# Approximate values from a learned model for possibly hypothetical materials (not first-principles results)

ML-r²SCAN+rVV10 predicts that NH<sub>4</sub>HCO<sub>2</sub> (Pc, No. 7) has a heat of formation of -0.73 eV per atom. ML-GW (G0W0@r²SCAN) predicts that Cs1 P1 Se3 (Pnma, No. 62) has a predicted energy gap of 2.98 eV. ML-HSE06 gives Mo1 Na3 O4 (Pmn2<sub>1</sub>, No. 31) an ε<sub>inf</sub> of 2.66. ML-r2SCAN gives Br3 Li6 N1 (Ibca, No. 73) an effective mass of a hole (m*<sub>h</sub>) of 13.4 m_e. ML-r2SCAN predicts that the (110) As3 Ga1 Ra3 surface (P4/mmm, No. 123) has an ionisation energy of 2.71 eV. ML-r2SCAN gives Tm30Si6Ag4Pd5 (Cmcm) a plasma frequency of 1.36 eV. ML-r2SCAN gives an isolated Si solute atom in Mn (manganese) (P4<sub>1</sub>32, No. 213) an E<sub>sol</sub> relative to the pure solute element of -0.84 eV. ML-HSE06 predicts that a H interstitial in P (phosphorus) (Cmce, No. 64) (remark: further charges may be stable) has a (+/0) donor level above the valence band of 0.22 eV. ML-r²SCAN+rVV10 predicts that K1 Te2 Ti1 (P-3m1, No. 164) has a predicted energy gap of 0.12 eV. ML-r2SCAN gives paired Ru-on-Ga and Ga-on-Ru antisites in Ga1 Ru1 Sn1 (Ima2, No. 46) (charge: 0) an antisite pair formation energy (nearby sites) of 2.24 eV. ML-r2SCAN gives Co2 Cu1 V1 (Fm-3m, No. 225) a B<sub>0</sub> of 185 GPa. ML-r2SCAN predicts that the (100) Co4 In1 Se3 Zr4 surface (Pmma, No. 51) has a workfunction of 4.09 eV. ML-r²SCAN+rVV10 gives Ge1 O1 S1 (P4/nmm, No. 129) (remark: without LO-TO splitting) a highest-frequency Γ mode without LO–TO splitting of 760 1/cm. ML-HSE06 predicts that Ca3 Na1 O6 Sb1 (R-3c, No. 167) has an ε<sub>inf</sub> of 3.26. ML-r2SCAN predicts that the (100) Ga1 Ge1 Li1 Se4 surface (I-4, No. 82) has a meta-GGA (r2SCAN) adsorption energy for *H of 0.50 eV. ML-r2SCAN gives a neutral missing O atom in Ba2 Fe1 Mo1 O8 (I-4, No. 82) (O-rich) a defect formation enthalpy ΔH<sub>f</sub> of 1.67 eV. ML-r2SCAN predicts that Ag1 Ga1 La2 P3 Rh5 Sc6 (P1, No. 1) has a predicted energy gap of 0.00 eV. ML-r²SCAN with HSE06 band edges predicts that TiNi on F-terminated diamond(111) (remark: this method failed a lab check) has an n-type SBH of 0.60 eV. ML-r2SCAN predicts that the Rh<sub>3</sub>Sn/a-HfO<sub>2</sub> interface (remark: a learned potential made the glass) has an unrelaxed W<sub>sep</sub> of 1.10 J/m². ML-r²SCAN+rVV10 gives the (110) Pt5 Ti6 surface (Ibam, No. 72) a workfunction of 4.12 eV. ML-HSE06, on the structure from r²SCANh predicts that Ba1 Co4 La3 Mo4 Te12 (P2<sub>1</sub>/c, No. 14) has an optical dielectric constant ε<sub>∞</sub> calculated with HSE06 of 12.6. ML-r²SCAN+D3 gives a-Te<sub>65</sub>Ge<sub>29</sub>Sb<sub>6</sub> (remark: a learned potential made the glass) a predicted energy gap excluding band tails of 0.90 eV. ML-r2SCAN predicts that As1 Ga3 Lu28 O48 (P-1, No. 2) has a modulus of rigidity of 74 GPa. ML-r2SCAN predicts that the (10-10) Fe3 Ga1 Sn2 surface (P6/mmm, No. 191) has a workfunction of 4.39 eV.